Approximate values from a learned model for real and hypothetical materials.

Q: What does ML-r2SCAN give for the (100) surface of PtSnSe (P213) (from the bulk band edges)?
A: The VBM depth below vacuum is 5.2 eV.

Q: What does ML-r2SCAN+rVV10 give for the (013) Rb3KAg2Sb2 surface (Pm, monoclinic) (from the bulk band edges)?
A: The VBM depth below vacuum is 2.9 eV.